orthorhombic Sc5Ge2Se2 (space group Cmce) was studied in ML-DFT (r2SCAN), where its longitudinal sound speed equals 5.44 km/s.
Ra2LaNpO6 (space group P21/c) was studied in ML-r2SCAN shifted to the HSE06 gap, where its predicted onset above band gap equals 0.969 eV.
triclinic SrTiCl6 (space group P-1) was studied in ML-DFT (r2SCAN), where its vibrational free energy (200 K) equals 3.4 meV/atom.
Within ML-DFT (r2SCAN), orthorhombic Mg2InZn (space group Amm2) is found to have an elastic constant (C44) of 20.3 GPa.
tetragonal Y5Pt2Bi (space group I4/mcm) was studied in ML-DFT (r2SCAN), where its formation energy with spin-orbit coupling equals -1.00 eV/atom.
orthorhombic RbAgS (space group Cmcm) was studied in ML-r2SCAN+rVV10 and r2SCAN, where its strongest infrared line's intensity equals 131 km/mol.
Within ML-DFT (r2SCAN), monoclinic Zn2Ge3O8 (space group C2/m) is found to have a predicted least direct gap of 3.13 eV.
Within ML-DFT (r2SCAN), rhombohedral InHf2(PO4)3 (space group R-3c) is found to have a minimum lattice thermal conductivity of 1.24 W/(m K).